Estimated by a model fitted to DFT

According to ML-HSE, a Ga–Li defect pair (Ga_Al–Li_i) in zinc-blende aluminium arsenide [F-43m, No. 216] has an association energy (EF = Ev + Eg/2, positive if bound) of 0.05 eV.